Properties predicted by machine learning for materials that may not exist

When BiCr(GaO3)2 (R-3) is calculated with ML-r2SCAN+U, the electron band mass is 1.21 m_e.

When C16H4N4Cl4 (P-1, triclinic) is calculated with ML-r2SCAN+rVV10, the electron band mass is 2.8 m_e.

When Tl2Ag2SiSe4 (Fmm2, orthorhombic) is calculated with ML-r2SCAN+rVV10, the electron band mass is 0.34 m_e.

We ran ML-DFT (r2SCAN) on TiB9H14 (P-1, triclinic) and found that its electron band mass is 9.0 m_e.

When Mg4Ti6GaBiO19 (R3m, rhombohedral) is calculated with ML-DFT (r2SCAN), the electron band mass is 3.9 m_e.

When SbSe6IF6 (P2/c) is calculated with ML-r2SCAN+rVV10, the electron band mass is 1.32 m_e.

We ran ML-DFT (r2SCAN) on K2Ti4O9 (P2_1/m, monoclinic) and found that its electron band mass is 4.7 m_e.

When Cs3LaP2S8 (P21/c) is calculated with ML-r2SCAN+rVV10, the electron band mass is 1.48 m_e.

We ran ML-r2SCAN+rVV10 on Rb2Ca2SbAs (P2_1/c, monoclinic) and found that its electron band mass is 0.29 m_e.

When MgMnSc2O6 (R-3, rhombohedral) is calculated with ML-r2SCAN+U, the electron band mass is 4.8 m_e.

We ran ML-r2SCAN+rVV10 on LiRhCl4 (P2/m) and found that its electron band mass is 1.50 m_e.

We ran ML-DFT (r2SCAN) on Zn2ZrO4 (C2/m, monoclinic) and found that its electron band mass is 0.43 m_e.

When ZnTiSn(PO4)3 (R3c, rhombohedral) is calculated with ML-r2SCAN+U, the electron band mass is 0.53 m_e.

We ran ML-DFT (r2SCAN) on Ba2SbAt (R-3m) and found that its electron band mass is 0.43 m_e.

We ran ML-DFT (r2SCAN) on AmAl3(ScO3)4 (R32) and found that its electron band mass is 22.6 m_e.

We ran ML-DFT (r2SCAN) on Sr2CaTc2PbO9 (P-3m1) and found that its electron band mass is 1.57 m_e.